Surrogate-model predictions

Calculations on Sn migration by the interstitial mechanism in TiO2 [P42/mnm] (rutile, charge +2) with surrogate r2SCAN yield a migration barrier of 1.35 eV. Calculations on Ge in interstitial configuration with charge +4 in BeO [P63mc] (wurtzite) with ML-r2SCAN yield a migration barrier of 2.84 eV. With estimated HSE06, we obtain for a nearest-neighbor pair of gallium replacing an aluminum atom and a Ba_Al substitution in wurtzite AlN a pair binding energy for a Fermi level at the valence band's top of 0.12 eV. With ML-HSE06, we obtain for the Cd_Ga-Y_Ga complex in wurtzite GaN a defect-pair binding energy for Cd_Ga(-1) + Y_Ga(0) → Cd_Ga–Y_Ga(-1) of 0.01 eV. With surrogate HSE06, we obtain for substitutional Ti on the Zn site with one Te atom in place of a host O atom as its nearest neighbour in zincite (ZnO) (remark: shallow levels aren't counted) a +2/+1 charge-state transition energy above the VBM of 2.25 eV. With estimated r2SCAN, we obtain for the interstitial O atom in charge state -2 in GaSb (zinc-blende) an activation energy for migration of 1.56 eV. Calculations on the V_O-Co_i complex in monoclinic HfO2 [P21/c] with estimated HSE06 yield a pair binding energy at total charge -1 of 1.25 eV. With ML-predicted HSE06, we obtain for a complex of Na on the La sublattice and the S-on-O substitution at nearest-neighbour separation in hexagonal La2O3 (remark: shallow levels aren't counted) a (+6/+4) level measured from the valence band maximum of 0.85 eV.